# Surrogate-model predictions (not first-principles results)

ML-r2SCAN with HSE06 band edges run on Ti3Cr2Fe4IrO16 in F-43m, Ti_Cr, growth conditions giving the lowest defect formation energy (remark: further charges may be stable) finished: defect formation energy at mid-gap = 0.2 eV
ML-r2SCAN+rVV10 run on MgTiSb2F12 in P3 finished: electron band mass = 30 m0
ML-RPBE run on BiInO3 in Pnma, (121) facet finished: adsorption energy of atomic hydrogen at the GGA-RPBE level = -0.1 eV
ML-r2SCAN with HSE06 band edges run on Cu4SiP8 in I4_1/a, Al_P, growth conditions giving the lowest defect formation energy (remark: further charges may be stable) finished: defect formation energy at mid-gap = 1.8 eV
ML-r2SCAN+U run on KLi2TaNi3O7 in P-1 finished: E_form = -2.0 eV per atom
ML-r2SCAN meta-GGA run on CoNi2CuSi4 in R-3m, V_Cu^0, in the copper-rich limit finished: formation energy = 0.3 eV
ML-r2SCAN meta-GGA run on GaScNi in Ima2 finished: unscreened plasma frequency = 3.3 eV
ML-r2SCAN on a learned potential's paths run on FeRh6Pt5 in Immm, migration of the Rh vacancy, path: the easiest finished: diffusion energy barrier = 1.9 eV
ML-r2SCAN+rVV10 with HSE06 band edges run on P63mc InN(11-20) on R-3c Ga2O3(01-12) finished: valence band offset ΔEv (positive if lower in Ga2O3) = 1.8 eV
ML-r2SCAN meta-GGA run on Ca4Mg3Se6S2 in I4/mcm finished: optical dielectric constant calculated with r2SCAN = 5.6
ML-r2SCAN+rVV10 with HSE06 band edges run on Pd(100) (Fm-3m)/CaO(100) (Fm-3m) interface (remark: this method failed a lab check) finished: electron Schottky barrier = 2.9 eV
ML-r2SCAN with HSE06 band edges run on ilmenite-type CaSnO3, Co_Sn, growth conditions giving the lowest defect formation energy (remark: further charges may be stable) finished: defect formation energy at mid-gap = 1.3 eV